# Predictions of a model fitted to DFT for known or invented materials (not first-principles results)

Formula  Symmetry  System  Theory  Remark  Formation energy ΔEf with the Fermi level at the center of the bandgap [eV]
ScNiSb  F-43m, #216  interstitial nitrogen, Δμ at the growth limit of lowest defect ΔHf  ML-r2SCAN with HSE06 band edges  further charges may be stable  3.66